# Approximate values from a learned model for known or invented materials (not calculations)

Calculations on Pm-3m TbHg(110) on P63/mmc NbSe2(0001) with ML-r2SCAN+rVV10 (remark: this method failed a lab check) yield a work of separation (WoS) of 2.05 J m-2. With ML-r2SCAN+rVV10, we obtain for P63/mmc Zr(10-11) on 6H SiC(10-10) (remark: this method failed a lab check) a work of separation (WoS) of 5.05 J m-2. With ML-r2SCAN+rVV10, we obtain for P213 RhSi(111) on Pna21 MgGeN2(100) (remark: this method failed a lab check) a work of separation (WoS) of 2.69 J m-2. Calculations on P42/mnm MgF2(100) on F-43m ZnS(100), fit 2 with ML-r2SCAN+rVV10 (remark: this method failed a lab check) yield a work of separation (WoS) of 0.49 J m-2. With ML-r2SCAN+rVV10, we obtain for Pmmm KAuO2(011) on Fm-3m K2Te(111) (remark: this method failed a lab check) a work of separation (WoS) of 0.36 J m-2. With ML-r2SCAN+rVV10, we obtain for P63/mmc WSe2(0001) on Pm-3m BaSnO3(110), fit 3 (remark: this method failed a lab check) a work of separation (WoS) of 0.35 J m-2. With ML-r2SCAN+rVV10, we obtain for Cu$_3$Sn(100) on top of Gd$_2$O$_3$(110) (remark: this method failed a lab check) a work of separation (WoS) of 0.98 J m-2. Calculations on Pt(100) on top of La$_4$Ti$_3$O$_{12}$(0001) with ML-r2SCAN+rVV10 (remark: this method failed a lab check) yield a work of separation (WoS) of 1.41 J m-2. With ML-r2SCAN+rVV10, we obtain for Bi$_2$O$_2$Se(103) on top of Cu(110), coincidence cell 4 (remark: this method failed a lab check) a work of separation (WoS) of 1.49 J m-2. Calculations on Sn$_2$S$_3$(101) on top of tetragonal ZrO$_2$(100) with ML-r2SCAN+rVV10 (remark: this method failed a lab check) yield a work of separation (WoS) of 0.55 J m-2. With ML-r2SCAN+rVV10, we obtain for Pnma PtSi(011) on P3121 BiPO4(0001) (remark: this method failed a lab check) a work of separation (WoS) of 1.67 J m-2. With ML-r2SCAN+rVV10, we obtain for ThNiSn(110) on top of SnSe(100) (Pnma) (remark: this method failed a lab check) a work of separation (WoS) of 1.36 J m-2. With ML-r2SCAN+rVV10, we obtain for Pnma PrScO3(101) on 6H SiC(0001)B (remark: this method failed a lab check) a work of separation (WoS) of 3.03 J m-2. Calculations on Pnma Sb2S3(100) on F-43m BeTe(110) with ML-r2SCAN+rVV10 (remark: this method failed a lab check) yield a work of separation (WoS) of 0.25 J m-2. With ML-r2SCAN+rVV10, we obtain for Fm-3m Ir(111) on Cmcm VB(111) (remark: this method failed a lab check) a work of separation (WoS) of 5.75 J m-2. With ML-r2SCAN+rVV10, we obtain for F-43m GaSb(111)A on Pnma Sr3GeO(010) (remark: this method failed a lab check) a work of separation (WoS) of 1.27 J m-2. Calculations on P4/mmm MnIr(112) on P21/m Zn3Mo2O9(001) with ML-r2SCAN+rVV10 (remark: this method failed a lab check) yield a work of separation (WoS) of 1.68 J m-2. Calculations on Ca$_4$Sb$_2$O(001) on top of MnIr(112) with ML-r2SCAN+rVV10 (remark: this method failed a lab check) yield a work of separation (WoS) of 2.19 J m-2. Calculations on Hf$_2$Te(001) on top of NiSi$_2$(110) with ML-r2SCAN+rVV10 (remark: this method failed a lab check) yield a work of separation (WoS) of 1.44 J m-2. With ML-r2SCAN+rVV10, we obtain for Fm-3m Cu(110) on Fd-3m La2Zr2O7(110), fit 2 (remark: this method failed a lab check) a work of separation (WoS) of 0.90 J m-2. Calculations on ZnGeP$_2$(110) on top of MgB$_7$(011) with ML-r2SCAN+rVV10 (remark: this method failed a lab check) yield a work of separation (WoS) of 2.04 J m-2. Calculations on ThN(100) on top of Cu$_2$CdGeSe$_4$(103) with ML-r2SCAN+rVV10 (remark: this method failed a lab check) yield a work of separation (WoS) of 2.00 J m-2. With ML-r2SCAN+rVV10, we obtain for TiW(111) [bcc (111)] on top of Ca$_5$P$_3$O$_{12}$F(11$\bar{2}$0) (remark: this method failed a lab check) a work of separation (WoS) of 1.39 J m-2. With ML-r2SCAN+rVV10, we obtain for TiAl$_3$(001) on top of CaO(100) (remark: this method failed a lab check) a work of separation (WoS) of 1.02 J m-2.